* ReCrCaO6 (P1): ML-r²SCAN+U CBM effective mass 3.3 m₀
* AlAg2BO4 (I-4): ML-HSE06 electronic dielectric constant 3.81
* TcKCl6 (R-3): ML-r²SCAN+rVV10 predicted band gap 0.00 eV
* Hf2GeO2 (P63/mmc): ML-r2SCAN predicted band gap 0.00 eV
* Mo5Bi14O36 (C2), H_i: ML-HSE06 (remark: further charges may be stable) (0/+) CTL above the VBM 2.78 eV
* Ag3PO4 (Pmn21): ML-r2SCAN modulus of rigidity 12.0 GPa
* Ni(111) [Fm-3m]/NbCo3(001) [Pmmn] junction: ML-r²SCAN+rVV10 (remark: this method failed a lab check) ideal work of separation 4.92 J/m^2
* amorphous Al2O3-Bi2O3 (molar ratio 91:9): ML-r2SCAN (remark: a learned potential made the glass) static dielectric constant 9.9